Machine-learning estimates, not calculations

compound & symmetry & case & theory & result \\
\hline
HfZrO4 & Pc & Al on Hf's site next to Be on Zr's site, an ordered alloy & estimated HSE & binding energy E$_b$ for Fermi energy at mid-gap (> 0 is attractive) 0.04 eV \\
3C-SiC & - & (B$_\text{Si}$ + Te$_\text{Si}$) complex & ML-estimated HSE & binding energy E$_b$ for neutral defects (> 0 is attractive) 2.88 eV \\
ZrSiO4 & I41/amd & N on O's site next to Ni on Si's site & ML-estimated HSE & binding energy E$_b$ for N$_\text{O}$′ + Ni$_\text{Si}$′′ ⇌ (N$_\text{O}$-Ni$_\text{Si}$)′′′ (> 0 is attractive) -0.9 eV \\
wurtzite ZnO & - & (Cl$_\text{O}$ + O$_\text{i}$) complex & ML-estimated HSE & binding energy E$_b$ for Fermi energy at mid-gap (> 0 is attractive) -0.12 eV \\
c-Si & - & (Pd$_\text{Si}$ + Mn$_\text{i}$) complex & ML-HSE & binding energy E$_b$ for Fermi energy at mid-gap (> 0 is attractive) 1.29 eV \\
alpha-quartz SiO$_2$ & - & (P$_\text{O}$ + Zn$_\text{Si}$) complex & ML-predicted HSE & binding energy E$_b$ for Fermi energy at the conduction band edge (> 0 is attractive) -1.02 eV \\
ferroelectric orthorhombic HfO$_2$ & - & (Y$_\text{Hf}$ + F$_\text{i}$) complex & ML-predicted HSE & binding energy E$_b$ for Y$_\text{Hf}^{×}$ + F$_\text{i}^{•}$ ⇌ (Y$_\text{Hf}$-F$_\text{i}$)$^{•}$ (> 0 is attractive) 0.95 eV \\
m-ZrO$_2$ & - & (Cl$_\text{O}$ + Ga$_\text{O}$) complex & ML-HSE & binding energy E$_b$ for Cl$_\text{O}^{•}$ + Ga$_\text{O}$′′ ⇌ (Cl$_\text{O}$-Ga$_\text{O}$)′ (> 0 is attractive) 0.87 eV \\
HfSiO4 & I41/amd & In on Si's site next to Na on Hf's site & ML-predicted HSE & binding energy E$_b$ for Fermi energy at the conduction band edge (> 0 is attractive) -1.02 eV \\
anatase (TiO$_2$) & - & (Cu$_\text{i}$ + H$_\text{i}$) complex & ML-HSE & binding energy E$_b$ for neutral defects (> 0 is attractive) 0.04 eV \\
α-Al2O3 & R-3c & As on O's site next to Na on Al's site & surrogate HSE & binding energy E$_b$ for As$_\text{O}^{×}$ + Na$_\text{Al}$′′ ⇌ (As$_\text{O}$-Na$_\text{Al}$)′′ (> 0 is attractive) 0.41 eV \\
wurtzite GaN & P63mc & Cd on Ga's site next to Y on Ga's site & surrogate HSE & binding energy E$_b$ for Fermi energy at the valence band edge (> 0 is attractive) 0.05 eV \\